# Predictions of a model fitted to DFT

The (10-10) face of VRu2 intermetallic (P63/mmc, No. 194) was studied in ML-r2SCAN+rVV10, where its work function φ equals 4.6 eV.
The (11-22) face of LiIn2 intermetallic (P6/mmm, No. 191) was studied in ML-r2SCAN+rVV10, where its work function φ equals 3.8 eV.
Within ML-r2SCAN meta-GGA, the (113) face of TmZr2Pt9 intermetallic (P4/mmm, No. 123) is found to have a work function φ of 4.7 eV.
The (100) face of copper gold arsenide (CuAuAs) (Pnma, No. 62) was studied in ML-r2SCAN meta-GGA, where its work function φ equals 4.9 eV.
Within ML-r2SCAN meta-GGA, the (01-12) face of Hf3Fe8Ir intermetallic (R3m, No. 160) is found to have a work function φ of 4.1 eV.
The (100) face of Sc2GeO (Cmmm, No. 65) was studied in ML-r2SCAN+rVV10, where its work function φ equals 3.3 eV.
The (101) face of Mg6PdZn intermetallic (I4/mmm, No. 139) was studied in ML-r2SCAN meta-GGA, where its work function φ equals 3.7 eV.
The (10-2) face of platinum oxide (Pt5O4) (P21/c, No. 14) was studied in ML-r2SCAN+rVV10, where its work function φ equals 5.9 eV.
Within ML-r2SCAN meta-GGA, the (103) face of LiEu2Mg intermetallic (P4/mmm, No. 123) is found to have a work function φ of 2.9 eV.
Within ML-r2SCAN meta-GGA, the (10-14) surface of Y8GeP3S4 (R-3m) is found to have a work function φ of 2.8 eV.
Within ML-r2SCAN meta-GGA, the (0001) surface of Zn2InGa4 (R3) is found to have a work function φ of 4.1 eV.
The (021) face of Ca3Sm2Cd3Ga6Ge3 (Cmmm, No. 65) was studied in ML-r2SCAN+rVV10, where its work function φ equals 3.8 eV.
The (001) face of BaSr2Hf4 intermetallic (Immm, No. 71) was studied in ML-r2SCAN meta-GGA, where its work function φ equals 2.3 eV.
Within ML-r2SCAN meta-GGA, the (112) face of Hf7Zr14Sc40U2V (P-4m2, No. 115) is found to have a work function φ of 3.4 eV.
Within ML-r2SCAN meta-GGA, the (01-11) face of platinum germanide (Pt5Ge) (P3, No. 143) is found to have a work function φ of 5.4 eV.
The (112) surface of Ti2PdHg (P4/nmm) was studied in ML-r2SCAN meta-GGA, where its work function φ equals 4.0 eV.